Estimates, from a fitted model

ML-estimated formation enthalpy [eV atom⁻¹]:
KC2N (I-4): 0.00
CsKH2C2O4: -1.3
AsNa4NbO10Te: -2.0
Hf9O11: -3.0
Se3N2: 0.44
GeO3 (Pm-3m): -1.0
Ga2C2Al2O7: -2.3
CaAl: -0.30
Sn0.568Ti2.272O4: -2.9
GaF4 (P21/c): -2.5
EuAgF4: -3.1
ZnN3: 0.43
Fe2TiTl: -0.06
Zn2Ga: -0.05
V2Sb: -0.23
Gd7HoO12: -3.8
Ce2Br5: -2.2
HfCu3: -0.17
SiCu2O4: -1.8
ErOF: -4.2
Lu2Te3: -1.5
Cu4Sn: -0.03
O5Br2: 0.03
Co2Ca: -0.04
KPrCl4: -2.6
Mo1.39Pt1.61: -0.31
Hf2N: -1.4
NiAl8: -0.22
Ga9V13: -0.26
Sc2RhN3: -1.4
CsO6: -0.40
SmCo0.98Pb0.02O2.985: -2.6